These calculated values have been blurred a little, so none is exact.

The approximate r2SCAN with HSE06 band edges hole injection barrier for the Si(001)–CoSi$_{2}$ interface, with interfacial Au (remark: this method failed its lab check) is about 0.58 eV.
The value we adopt for the approximate r2SCAN+rVV10 with HSE06 band edges hole injection barrier of tetragonal ZnGeP$_{2}$(110) with a WC-type MoP(10-11) overlayer (remark: this method failed a lab check: a barrier's change between two metals on one substrate) is 0.91 eV.
Approximate r2SCAN with HSE06 band edges hole injection barrier for the β-Ga$_{2}$O$_{3}$(100)–Zr interface (remark: this method failed its lab check): 4.09 eV.
For reference, the approximate r2SCAN with HSE06 band edges hole injection barrier for YB2 on AlN(000-1) (remark: this method failed its lab check) is about 5.14 eV.
The hole injection barrier for the Tl(10-10)/1L phosphorene junction (remark: this method failed a lab check: a barrier's change between two contacts, against spectra), according to approximate r2SCAN+rVV10 with HSE06 band edges, is about 1.7 eV.
The hole injection barrier for PdSi on GaAs(110) (remark: this method failed a lab check: a barrier's change between two contacts on one III–V crystal; this method failed a lab check: a barrier's change between two nitrides or other such compounds on Si or Ge), according to approximate r2SCAN with HSE06 band edges, is about 1.15 eV.
With approximate r2SCAN with hybrid band edges, the valence band discontinuity (hole barrier) for a-Zr$_{0.8}$Ta$_{0.2}$O$_{2.1}$ on 4H-SiC (remark: a learned potential made the glass) is about 1.94 eV.
This section concerns Ga3Ni on amorphous SiO2 (remark: a learned potential made the glass; doubtful), whose hole injection barrier in approximate r2SCAN with HSE06 band edges is about 4.84 eV.
[approximate r2SCAN with HSE06 band edges] The hole injection barrier for the InP(001)–Zn interface (remark: this method failed a lab check: a barrier's change between two contacts on one III–V crystal; this method failed a lab check: a barrier's change between two nitrides or other such compounds on Si or Ge) is 0.89 eV.
Note that the approximate r2SCAN+rVV10 with HSE06 band edges hole injection barrier for tetragonal CdZnTe$_{2}$(001) [zincblende (100)] with a tetragonal WSi$_{2}$(001) overlayer (remark: this method failed a lab check: a barrier's change between two metals on one substrate) is 0.24 eV.
System: the SiGe(001)–HfOs interface (remark: this method failed its lab check); functional: approximate r2SCAN with HSE06 band edges; hole injection barrier: about 0.2 eV.
[approximate r2SCAN+rVV10 with HSE06 band edges] The hole injection barrier for tetragonal Cu$_{2}$CdGeSe$_{4}$(001) with a hexagonal Cd(10-10) overlayer (remark: this method failed a lab check: a barrier's change between two metals on one substrate) is 0.80 eV.
